Output of a DFT surrogate for possibly hypothetical materials

When SrTa2Te6 (P21/m) is calculated with ML-r²SCAN+rVV10, the C11 is 49 GPa.

When ScC₃Bi₄ (P3m1, trigonal) is calculated with ML-r2SCAN, the C11 is 142 GPa.

We ran ML-r2SCAN on NH₄LiBeCl₄ (Pna2₁, orthorhombic) and found that its C11 is 29 GPa.

We ran ML-r²SCAN+rVV10 on La₃FS₆ (P1̄, triclinic) and found that its C11 is 88 GPa.

We ran ML-r2SCAN on Li₅Zr₃ReP₄N₄ (C2/m, monoclinic) and found that its C11 is 200 GPa.

When CoRuGa₆ (P4/mmm, tetragonal) is calculated with ML-r2SCAN, the C11 is 188 GPa.

When Dy₂Te₃S₁₂ (C2/c, monoclinic) is calculated with ML-r2SCAN, the C11 is 50 GPa.

When Sr3Al3Si3Pt4 (P-4m2) is calculated with ML-r2SCAN, the C11 is 154 GPa.